## Co2GaGe4Ni(114) surface in I4/mmm, No. 139
ML-r2SCAN meta-GGA results
workfunction: 4.64 eV

## Fm-3m ZrC(100) on P63cm YInO3(11-20)
ML-r²SCAN+rVV10 with HSE06 band edges results
remark: this method failed a lab check
electron barrier height: 0.49 eV

## Mo in Im-3m, dilute Y solute
ML-r2SCAN meta-GGA results
enthalpy of dissolution of the solute from its elemental form: 1.68 eV

## amorphous SiO2-SrO-TiO2 (35 mol% SrO and 15 mol% TiO2, balance SiO2)
an ML model of a learned potential results
mass density ρ_m: 3.36 g/cm3